Estimated by a model fitted to DFT

Formula; Theory; Remark; Interfacial work of separation [J m-2]
Sn(101) (I41/amd)/CsN3(110) (I4/mcm); ML-r²SCAN+rVV10; this method failed a lab check: work of separation; 0.12
MgAg(110) (Pm-3m)/NbTe2(20-1) (C2/m); ML-r²SCAN+rVV10; -; 1.05
TiAl(101) (P4/mmm)/ZnSe(110) (F-43m); ML-r²SCAN+rVV10; this method failed a lab check: work of separation; 1.52
PdAs2(110) (Pa-3)/Nb5Te4(100) (I4/m); ML-r²SCAN+rVV10; -; 0.69
YVO4(100) (I41/amd)/HgCdTe2(100) (P-4m2) [zincblende (110)]; ML-r²SCAN+rVV10; -; 0.59
TiC(100) (Fm-3m)/TbHg(100) (Pm-3m); ML-r²SCAN+rVV10; -; 2.63
MoSi2(001) covered by Sc(0001); ML-r²SCAN+rVV10; this method has passed no lab check, and failed one on pairs that react; 3.9
TaO2(101) (P42/mnm)/Ba3As2O8(0001) (R-3m); ML-r²SCAN+rVV10; this method failed a lab check: work of separation; 0.51
YZn(100) (Pm-3m)/CaTiO3(010) (Pnma); ML-r²SCAN+rVV10; this method failed a lab check: work of separation; 2.56
KPrO2(10-14) (R-3m)/BiAlO3(11-20) (R3c); ML-r²SCAN+rVV10; -; 1.14
Zr2Se(100) (Pnnm)/Ba2ZrO4(110) (I4/mmm); ML-r²SCAN+rVV10; this method failed a lab check: work of separation; 1.03
RuB2(100) (Pmmn)/Re(0001) (P63/mmc); ML-r²SCAN+rVV10; -; 4.95
Pm-3m TmTl(110) on F-43m TaRuSb(110); ML-r²SCAN+rVV10; this method failed a lab check: work of separation; 2.66
CoSi(100) (P213)/Ti2C(111) (Fd-3m); ML-r²SCAN+rVV10; -; 4.66
P4/mmm CoPt(001) on P63/mmc ScTe(10-10); ML-r²SCAN+rVV10; -; 1.69
Cu3Al(001) (Pmmn)/NbIr(101) (P4/mmm); ML-r²SCAN+rVV10; -; 3.76
Ti(10-11) (P63/mmc)/TiB(101) (Pnma); ML-r²SCAN+rVV10; -; 5.5
GaPO4(10-10) (P3121)/CuAlO2(11-20) (P63/mmc); ML-r²SCAN+rVV10; -; 0.94
Ta2O5(111) covered by La(111); ML-r²SCAN+rVV10; this method failed a lab check: a work of adhesion's change between two substrates; 2.04
P63/mmc MoTe2(0001) on Fm-3m Na2Te(111); ML-r²SCAN+rVV10; -; 0.24
VB(111) (Cmcm)/Ag3PSe4(110) (Pmn21); ML-r²SCAN+rVV10; this method failed a lab check: work of separation; 1.77
Y2BiO2(101) (I4/mmm)/MgTiO3(01-12) (R-3); ML-r²SCAN+rVV10; this method failed a lab check: work of separation; 1.41
YSi2(001) (I41/amd)/NbP(001) (I41md); ML-r²SCAN+rVV10; -; 3.61
TiTe2(0001) (P-3m1)/NbSe3(001) (P21/m); ML-r²SCAN+rVV10; -; 0.31